ML estimates for materials that may not exist.

When a neutral lanthanum-site vacancy (V_La) in La6BO6N3 (space group Cmcm) (La-rich growth conditions) is calculated with ML-r2SCAN meta-GGA, the defect formation energy is 8.09 eV.
We ran ML-r2SCAN meta-GGA on the amorphous SiO2/HfO2 interface modified by an oxide layer of 75 at.% Gd and 25 at.% Ag on a cation basis (remark: a learned potential made the glass; this method failed a lab check; the HfO2 is largely crystalline) and found that its threshold shift is -0.717 V.
When a Nb4SbTe(100) slab (space group P4mm) is calculated with ML-r2SCAN+rVV10, the work function is 3.95 eV.
When iron substituting for lanthanum (Fe_La) in La3BiO6 (space group R-3) is calculated with an ML model of the study of a defect (r2SCAN, against HSE06's band edges) (remark: further charges may be stable), the defect's formation energy in mid-gap, under the growth that favours it is 1.45 eV.